The following values are all machine-learning estimates of the named functional's results, rather than calculations or measurements. Some random noise has been added.

The value we adopt for the ML-HSE06 binding energy (neutral pair relative to its separate neutral parts, positive if bound) of a defect pair in polar orthorhombic HfO2 with N occupying one O site next to the V_Hf defect is 2.4 eV.
Note on one Fe atom in an interstitial position at the La/Si(111) interface (remark: an idealized interface): segregation energy (best interface site versus semiconductor bulk, negative values favour pile-up) with ML-r2SCAN is about -1.5 eV.
ML-r2SCAN predicts the segregation energy (energy change on moving the dopant from inside the semiconductor to its most stable interface site) for the Al/Si(111) interface with the Mg-on-Si substitution (remark: an idealized interface) to be -1.9 eV.
Result for a defect pair in bulk 2H-MoS2 with the N_S substitutional defect next to the Mo monovacancy, ML-HSE06 level, neutral binding energy (referenced to the two isolated neutral defects, positive if pairing is favoured): 0.5 eV.
As for Sn occupying one Si site placed at the Zr3Cu4Si2 (relaxed from COD 1539121)-on-Si(110) interface (remark: an idealized interface), the interface segregation energy (lowest-energy interface site minus semiconductor bulk site) with ML-r2SCAN comes out at -0.5 eV.
In ML-HSE06, the neutral-pair binding energy (positive when the pair is more stable than its separate neutral parts) associated with the 1NN complex of vanadium at a site normally held by Si with one F atom in an interstitial position in Si (Fd-3m) is 2.0 eV.
The ML-HSE06 result for the binding energy of a defect pair in Ge (Fd-3m) with one Ni atom in an interstitial position next to H at an interstitial site (remark: all defects neutral) is about 1.7 eV.
The ML-r2SCAN+rVV10 prediction for the relaxed separation energy per unit area of the Cu(111)/B-ended CuAl2-type Mo2B(001) boundary decorated with an amount of S equivalent to 0.61 ML (remark: this method has passed no lab check, and failed one on pairs that react) is about 1.3 J/m².
We consider the TiN(001)/Ti-ended TiB2(0001) (aluminium diboride structure) stack with O at 0.18 monolayer coverage between the layers (remark: this method has passed no lab check, and failed one on pairs that react), for which the ML-r2SCAN+rVV10 impurity-modified work of separation is 1.6 J/m².
We report the ML-r2SCAN relaxed work of separation (cost per unit area of detaching the film, with the impurity on the more favourable face) for Al(111) deposited over 8.6e14 atoms/cm² of Zr on B-ended AlB2(0001) (aluminium diboride structure) (remark: not checked against measurements) as 3.00 J/m².
For a system consisting of the Y2In/Si(111) heterointerface hosting Mg on the Si sublattice (remark: an idealized interface), the ML-r2SCAN interface segregation energy (referenced to the dopant inside the semiconductor, negative if the best interface site attracts it) is -3.2 eV.
Turning to the nearest-neighbour pair of an extra H atom between lattice sites and a single Zn interstitial in zinc-blende GaAs, the ML-HSE06 neutral binding energy (referenced to the two isolated neutral defects, positive if pairing is favoured) amounts to 0.9 eV.
Note on Cr(110) bonded to N-ended tungsten carbide-type TaN(0001) with 2.0 B atoms per square nanometre in between (remark: not checked against measurements): work of adhesion (energy per area to part the interface into relaxed surfaces, leaving the impurity where the energy is lower) with ML-r2SCAN is 4.30 J/m².
